Surrogate-model predictions

With ML-estimated HSE06, we obtain for As on In's site next to K on In's site in bixbyite In2O3 (Ia-3) (remark: shallow levels aren't counted) a (2+/1+) charge transition level above the VBM of 0.42 eV.

Calculations on the Sc_{Hf}–Cr_{i} pair in Hf1 O2 (#29) with ML-predicted HSE06 (remark: shallow levels aren't counted) yield a (1-/2-) charge transition level above the VBM of 5.17 eV.

With ML-HSE06, we obtain for the Mo_{Zr}–Ti_{Zr} pair in monoclinic ZrO2 (remark: shallow levels aren't counted) a (2+/1+) charge transition level above the VBM of 2.81 eV.

Calculations on the Ga_{La}–Li_{Al} pair in rhombohedral LaAlO3 with ML-predicted HSE06 (remark: shallow levels aren't counted) yield an acceptor ionization energy (0/1-) of 1.06 eV.

Calculations on the Sn_{Si}–C_{i} pair in beta-Si3N4 with surrogate HSE06 (remark: shallow levels aren't counted) yield a (2+/1+) charge transition level above the VBM of 1.01 eV.

Calculations on the I_{Si}–O_{C} pair in 4H-SiC (#186) with ML-HSE06 (remark: shallow levels aren't counted) yield a (1+/0) charge transition level above the VBM of 2.1 eV.

Calculations on the Li_{Ga}–Sr_{Ga} pair in wurtzite GaN with ML-estimated HSE06 (remark: shallow levels aren't counted) yield a (1+/0) charge transition level above the VBM of 0.27 eV.

Calculations on the Be_{Al}–Na_{i} pair in alpha-Al2O3 with surrogate HSE06 (remark: shallow levels aren't counted) yield a (0/2-) charge transition level above the VBM of 8.09 eV.

With surrogate HSE06, we obtain for the Cl_{N}–Zr_{Al} pair in w-AlN (remark: shallow levels aren't counted) a (1+/0) charge transition level above the VBM of 5 eV.

Calculations on the Zn_{Mo}–Cu_{i} pair in molybdenite (MoS2) (#194) with ML-predicted HSE06 (remark: shallow levels aren't counted) yield a (1-/2-) charge transition level above the VBM of 0.72 eV.

Calculations on the Fe_{i}–Li_{i} pair in Si-I with ML-HSE06 (remark: shallow levels aren't counted) yield a (2+/1+) charge transition level above the VBM of 0.31 eV.

With ML-HSE06, we obtain for the Mn_{Zr}–Si_{Hf} pair in Hf1 O4 Zr1 (#7) (atomically ordered alloy) (remark: shallow levels aren't counted) a (2+/1+) charge transition level above the VBM of 0.87 eV.

Calculations on the F_{O}–La_{Mg} pair in rock-salt MgO with ML-HSE06 (remark: shallow levels aren't counted) yield a (2+/0) charge transition level above the VBM of 5.98 eV.

With ML-HSE06, we obtain for F on P's site next to Ti on In's site in zinc-blende InP (F-43m) (remark: shallow levels aren't counted) a (2+/1+) charge transition level above the VBM of 0.58 eV.

With ML-estimated HSE06, we obtain for a vacancy of N next to interstitial K in h-BN (P63/mmc) (remark: shallow levels aren't counted) an acceptor ionization energy (0/1-) of 5.42 eV.

Calculations on the Ba_{Si}–O_{Si} pair in hafnon (HfSiO4) with estimated HSE06 (remark: shallow levels aren't counted) yield a (4-/6-) charge transition level above the VBM of 6.27 eV.